Machine-learning estimates for materials that may not exist (not first-principles results).

Compound & Space group & Case & Method & E_ads(H) from RPBE [eV] \\
\hline
thorium nitride chloride & P4/nmm, No. 129 & (0 0 1) surface plane & ML-RPBE & 2.15 \\